Machine-learning estimates, not calculations

crystal	method	remark	work of separation [J/m²]
V₂GaC(101̄0)/KSmS₂(101̄4) interface	ML-predicted r²SCAN+rVV10	this method failed a lab check: work of separation	0.72
ScGe(001)/Li₂PdO₂(001) interface	ML-predicted r²SCAN+rVV10	this method failed a lab check: work of separation	1.39
Fm-3m Cu(100) on Pnnm RuP2(001)	ML-predicted r²SCAN+rVV10	this method failed a lab check: work of separation	2.68
Mo(110)/BaF₂(110) interface	ML-predicted r²SCAN+rVV10	this method failed a lab check: work of separation	0.63